Values estimated by a neural network for real and hypothetical materials (not simulated directly).

When Hf migration by the interstitial mechanism in In2HfO5 (P1) (charge: 2, path: the easiest) is calculated with ML-HSE06 on a learned potential's paths, the E_mig is 1.39 eV.
When Tl interstitial migration in V3TlTe3O6 (P21/m) (ion charge: 3, path: the easiest) is calculated with ML-HSE06 on a learned potential's paths, the E_mig is 0.31 eV.
We ran ML-r2SCAN on a learned potential's paths on vacancy-mediated Be self-diffusion in BeSe (F-43m) (ion charge: 2, path: the easiest) and found that its E_mig is 1.67 eV.
We ran ML-r2SCAN on a learned potential's paths on vacancy-mediated O self-diffusion in Ru2GaAlO7 (P-1) (ion charge: -2, path: the easiest) and found that its E_mig is 1.33 eV.
We ran ML-r2SCAN on a learned potential's paths on vacancy-mediated Ir self-diffusion in IrRhAs (F-43m) (path: the easiest) and found that its E_mig is 2.84 eV.
When Ti interstitial migration in MoTiCrO6 (P42nm) (ion charge: 2, path: the easiest) is calculated with ML-r2SCAN on a learned potential's paths, the E_mig is 1.41 eV.
When vacancy-mediated In self-diffusion in In2GeSe (I-42d) (ion charge: 2, path: the easiest) is calculated with ML-r2SCAN+rVV10 on a learned potential's paths, the E_mig is 0.91 eV.
When vacancy-mediated O self-diffusion in TiCaO3 (Pm-3m) (ion charge: -2, path: the easiest) is calculated with ML-r2SCAN on a learned potential's paths, the E_mig is 0.49 eV.
When W migration by the interstitial mechanism in Be3WN4 (Pmc21) (charge: 2, path: the easiest) is calculated with ML-r2SCAN on a learned potential's paths, the E_mig is 1.51 eV.
When vacancy-mediated Mg self-diffusion in MgSiAs2 (I-42d) (ion charge: 2, path: the easiest) is calculated with ML-HSE06 on a learned potential's paths, the E_mig is 0.53 eV.
We ran ML-r2SCAN on a learned potential's paths on O migration by the vacancy mechanism in Ba2HoCu3O7 (Pmmm) (path: the easiest) and found that its E_mig is 0.64 eV.
We ran ML-HSE06 on a learned potential's paths on vacancy-mediated Y self-diffusion in Y2Se3 (P21/m) (ion charge: 3, path: the easiest) and found that its E_mig is 1.17 eV.
We ran ML-HSE06 on a learned potential's paths on Sr interstitial migration in SnSrO3 (Pm-3m) (ion charge: 2, path: the easiest) and found that its E_mig is 0.99 eV.
When Ra interstitial migration in Ra5Sb3Cl (I4/mcm) (ion charge: 2, path: the easiest) is calculated with ML-HSE06 on a learned potential's paths, the E_mig is 0.28 eV.
We ran ML-HSE06 on a learned potential's paths on vacancy-mediated Ca self-diffusion in Ta4Ca5O15 (P-3c1) (ion charge: 2, path: the easiest) and found that its E_mig is 0.79 eV.
When vacancy-mediated Ba self-diffusion in Cu2Ba2OTe2F2 (I4/mmm) (ion charge: 2, path: the easiest) is calculated with ML-r2SCAN on a learned potential's paths, the E_mig is 1.76 eV.
When vacancy-mediated F self-diffusion in Hg5Sb3F (I4/mcm) (ion charge: -1, path: the easiest) is calculated with ML-HSE06 on a learned potential's paths, the E_mig is 1.35 eV.
We ran ML-r2SCAN+rVV10 on a learned potential's paths on Ga interstitial migration in ordered GaSb0.5As0.5 (P-4m2) (path: the easiest) and found that its E_mig is 0.58 eV.
When vacancy-mediated Na self-diffusion in SnFeNa2S4 (I-42m) (ion charge: 1, path: the easiest) is calculated with ML-r2SCAN on a learned potential's paths, the E_mig is 0.39 eV.
When Mn migration by the interstitial mechanism in Sr2MnS3 (Pnma) (charge: 2, path: the easiest) is calculated with ML-HSE06 on a learned potential's paths, the E_mig is 0.90 eV.
When vacancy-mediated Sr self-diffusion in SrGe2O5 (P-1) (ion charge: 2, path: the easiest) is calculated with ML-r2SCAN on a learned potential's paths, the E_mig is 3.32 eV.
We ran ML-HSE06 on a learned potential's paths on F interstitial migration in CsMgB3F12 (R-3c) (ion charge: -1, path: the easiest) and found that its E_mig is 0.25 eV.
When Pt interstitial migration in PtLa8Ge5 (I-4) (path: the easiest) is calculated with ML-r2SCAN on a learned potential's paths, the E_mig is 0.76 eV.
We ran ML-r2SCAN on a learned potential's paths on Sn migration by the vacancy mechanism in Y3NiSn3 (C2/m) (path: the easiest) and found that its E_mig is 0.97 eV.